formula; symmetry; system; functional; remark; result
ZnS–MgSe heterointerface, coherently strained to (001)-oriented GaAs; -; -; ML-HSE06 with spin–orbit coupling; this method failed a lab check; conduction band lineup (second layer measured from the first layer) 0.33 eV
Nb0.36Hf0.3Te0.21Ba0.13O2.05 glass; -; -; ML-r2SCAN+rVV10; a learned potential made the glass; Young's modulus (Y) 71 GPa
yttrium tantalate (YTaO4); No. 88; O-site vacancy (VO); ML-HSE; further charges may be stable; (+/0) CTL above the VBM 4.12 eV
InGaBP3; Pm; -; ML-DD-r2SCANH with spin-orbit coupling; -; estimated energy gap 1.63 eV
Zn5Si3Ge2P10; No. 31; Zn diffusing interstitially, ion charge: 1, path: the easiest; ML-r2SCAN on a learned potential's paths; -; migration energy ΔE_m 0.42 eV
AuSbO4; Cmmm; -; ML-PBE0; without LO-TO splitting; top zone-centre optical mode 774 cm^-1
InSb–a-Al0.7Si0.3O1.41N0.16 interface; -; -; ML-r2SCAN with hybrid band edges; "a learned potential made the glass; this method failed a lab check"; conduction band offset (insulator minus the semiconductor) 3.77 eV
CuAuSiSe3; No. 9; -; an ML model of a calculation of effective masses (r2SCAN on HSE06's structure, without spin-orbit coupling); -; average effective mass of holes 0.88 mₑ
Bi25GaO39; P1; Mg on Ga's site; ML-HSE; further charges may be stable; acceptor ionization energy (0/−) 0.38 eV
Mn(SO4)Cl; No. 15; -; ML-r2SCAN+U; -; modulus of rigidity 22.7 GPa
Ga in the Au matrix (T = 600 K); -; -; ML-r²SCAN; -; grain boundary segregation free energy -0.29 eV
Lu2OsIn; No. 123; (110) facet; ML-r2SCAN+rVV10; -; work function 3.91 eV
CaLu3Sc8; R3m; -; ML-r²SCAN; -; enthalpy of formation 0.07 eV atom⁻¹
W2B/diamond(001) interface; -; -; ML-r²SCAN; -; interfacial energy 4.47 J m-2
Mg3Ru2Zn; No. 65; -; ML-r²SCAN; -; bare plasma frequency ω_pl 4.00 eV
MgGa2GeN4; No. 31; -; ML-HSE; -; estimated energy gap 3.62 eV
scandium monoxide (ScO); No. 44; -; ML-r²SCAN; -; B_0 130 GPa
S0.77Ga0.16Si0.07 glass; -; -; ML-r2SCAN+D3; a learned potential made the glass; form. energy -0.31 eV atom⁻¹
As in Cu at 800 K; -; -; ML-r²SCAN; -; grain boundary segregation free energy -0.58 eV
WMn3; No. 187; -; ML-r²SCAN; -; bare plasma frequency ω_pl 2.85 eV
ThPtMo; No. 74; -; ML-r²SCAN; -; estimated energy gap 0.00 eV
Y5Zr6Al4Fe3; Amm2; -; ML-r²SCAN; -; bare plasma frequency ω_pl 1.66 eV
B5C2N5; P3m1; -; ML-r²SCAN; -; B_0 344 GPa
CsTaH2Cl8; No. 2; Ti on the Ta site (TiTa); ML-HSE; further charges may be stable; acceptor ionization energy (0/−) 1.40 eV